monoclinic Ir10Pt2Ni16Be12Cd2Al3(010) surface [Cm, no. 8] by an ML model of the study of adsorption in HSE06+D4 (starting from r²SCAN's structures) -> adsorption energy ΔE_H calculated with HSE06+D4 -1.0 eV
trigonal gold platinum germanide Au2PtGe3(11-20) surface [P-3m1, no. 164] by ML-r²SCAN -> E_ads(H) from r2SCAN -0.1 eV
orthorhombic palladium tin germanide Pd3Sn2Ge(031) surface [Pnma, no. 62] by ML-BEEF-vdW, on RPBE's structures -> energy of adsorption E_ad of hydrogen at the BEEF-vdW level 0.0 eV
rhombohedral calcium strontium oxide CaSrO2(10-14) surface [R-3m, no. 166] by an ML model of the study of adsorption in HSE06 (starting from r²SCAN's structures) -> F adsorption energy (HSE06) 1.0 eV
cubic zinc cobalt aluminum carbide Zn3CoAl2C(111) surface [Fd-3m, no. 227] by ML-r²SCAN -> E_ads(F) from r2SCAN -1.8 eV
ZrSbRu3Rh3 [P-6m2], (10-10) surface by ML-r²SCAN -> ΔE_NH3* (r2SCAN) -1.1 eV
ZrV4Si2 [P42/mnm], (211) surface by ML-r²SCAN -> E_ads(F) from r2SCAN -2.6 eV
monoclinic manganese cobalt arsenide MnCoAs2(001) surface [P21/m, no. 11] by ML-RPBE -> RPBE adsorption energy of O 0.4 eV
monoclinic intermetallic HfAuZn11(20-3) surface [C2/m, no. 12] by ML-RPBE -> adsorption energy of CO calculated with the RPBE functional -1.1 eV
Li3Co4Al5 [P4/mmm], (102) surface by an ML model of the study of adsorption in HSE06+D4 (starting from r²SCAN's structures) -> adsorption energy ΔE_H calculated with HSE06+D4 -1.0 eV
rhombohedral titanium cobalt carbide TiCoC2(10-14) surface [R-3m, no. 166] by ML-r²SCAN -> E_ads(F) from r2SCAN -0.9 eV
tetragonal intermetallic LiPd2Ag(211) surface [I4/mmm, no. 139] by ML-RPBE -> RPBE adsorption energy of H -0.4 eV